Learned estimates of DFT results for real and hypothetical materials (not simulated directly):

We ran ML-HSE06 hybrid DFT on the point defect Bᵢ in NaBS₂ in I-42d (remark: further charges may be stable) and found that its transition level above valence band (0/-1) is 2.4 eV.
We ran ML-HSE06 hybrid DFT on the point defect Au(Sn) in Ag₃Sn₅P₆ in I-43m (remark: further charges may be stable) and found that its transition level above valence band (0/-1) is 0.1 eV.
When the point defect Nb(Ti) in ordered Hf₀.₇₅Ti₀.₂₅O₂ in P-1 is calculated with ML-HSE06 hybrid DFT (remark: further charges may be stable), the transition level above valence band (0/-1) is 4.3 eV.
When the point defect Al(Si) in SiSn₂S₆ in P6₃mc is calculated with ML-r²SCAN+rVV10 with HSE06 band edges (remark: further charges may be stable), the transition level above valence band (0/-1) is 0.5 eV.
When As on S's site in Mg2Cd3TeS4 in I-4m2 is calculated with ML-DD-RSH-CAM (remark: further charges may be stable), the transition level above valence band (0/-1) is 0.9 eV.
We ran ML-r²SCAN with HSE06 band edges on the point defect Mg(Ga) in Sr₃GaN₃ in P6₃/m (remark: further charges may be stable) and found that its transition level above valence band (0/-1) is 0.7 eV.
When the point defect N(Se) in BaAu₂SnSe₄ in P422 is calculated with ML-r²SCAN+rVV10 with HSE06 band edges (remark: further charges may be stable), the transition level above valence band (0/-1) is 0.3 eV.
When the point defect F(Se) in ordered AgGaTe₀.₅Se₁.₅ in C2 is calculated with ML-HSE06 hybrid DFT (remark: further charges may be stable), the transition level above valence band (0/-1) is 1.1 eV.